Surrogate-model predictions (not first-principles results)

ML-r2SCAN run on Nb5CaCu2 [P-4m2] finished: binding energy per atom relative to free atoms (SOC included) = 5.05 eV/atom
ML-r2SCAN run on FeIr2Zn2 [I4/mmm] finished: binding energy per atom relative to free atoms (SOC included) = 4.25 eV/atom
ML-r2SCAN run on ScZrIrAu [P4mm] finished: binding energy per atom relative to free atoms (SOC included) = 5.71 eV/atom
ML-r2SCAN run on Rb12Hf3Zn2O14 [Pc] finished: binding energy per atom relative to free atoms (SOC included) = 4.40 eV/atom